## PdZn in contact with Ga<sub>2</sub>AsSb(001)
ML-DFT (r2SCAN) results
areal energy density of the interface: 0.74 J/m^2

## Hf<sub>3</sub>Si<sub>2</sub> in contact with CdTe(110)
ML-DFT (r2SCAN) results
areal energy density of the interface: 0.88 J/m^2

## ReSi in contact with ZnSe(001)
ML-DFT (r2SCAN) results
areal energy density of the interface: 1.77 J/m^2

## La<sub>5</sub>Si<sub>3</sub> in contact with InP(001)
ML-DFT (r2SCAN) results
areal energy density of the interface: -1.54 J/m^2

## Mo<sub>3</sub>Ge in contact with α-Ga<sub>2</sub>O<sub>3</sub>(0001)
ML-DFT (r2SCAN) results
areal energy density of the interface: 1.21 J/m^2

## MoP in contact with Ge(111)
ML-DFT (r2SCAN) results
areal energy density of the interface: 1.31 J/m^2

## VAu2 on diamond(001)
ML-DFT (r2SCAN) results
areal energy density of the interface: 3.93 J/m^2

## LaSi<sub>2</sub> in contact with GaN(10-10)
ML-DFT (r2SCAN) results
areal energy density of the interface: 0.53 J/m^2